Surrogate-model predictions

ML-HSE06 gives a complex of Mg occupying one Hf site and interstitial Fe at nearest-neighbour separation in monoclinic HfO2 (remark: shallow levels aren't counted) an energy of the +2/+1 transition above the valence band top of 1.24 eV. estimated HSE06 predicts that an extra, interstitial Li atom beside an As atom occupying a Si site in 4H-SiC (P63mc) has a binding energy (positive if they attract) (As_Si(+1) + Li_i(+1) → As_Si–Li_i(+2)) of -0.39 eV.